Estimates, from a fitted model

# ML-estimated Young's modulus E [gigapascals]
Gd0.46La1.54Ni7, 140
N1 Pr3 Te3, 61
Fe1 O7 Si2 Yb1, 180
SrGe5 [Imma], 80
Zr0.3Ti0.7N1.33, 380
Ta0.6Zr0.4C, 500
Pt2 Ti3, 160
Er0.25Gd0.75MgNi4, 150
La1.67Y0.33Ni7, 140
AlFe1.77Mn0.23B2, 270
Mg1 Sb1, 58
Hf2Zr3O2N3, 320
Ge1 P2 V5, 270
Cl2 Nb2 Nd2 O7 [C2/m, no. 12], 120
Er0.667Yb0.5336Ca0.1334Lu0.667Si2O7 [C2/m, no. 12], 190
Zr3Si0.54Ge0.46C2, 290
Li5Tl3, 40
Zr2.5Ni2Sn0.5, 140
Be7 Li4, 90
Nb1.2Cu1.8, 170
Fe7 Nb6, 240
Nb0.73Co2.27, 260
Nb0.75Co2.25, 270
TaC0.4324N0.5076, 470
Nb0.95Hf0.05C0.964, 470
Ga2 Mg1 S1 Se3, 54
Ga2MgRh2, 150
LaNi4.37Mn0.63, 140
Ti0.8Ta0.2 [P6/mmm, no. 191], 120
Mo1.35Fe11.65 [R-3m, no. 166], 230
C3 Hf1 Ni1 W1, 360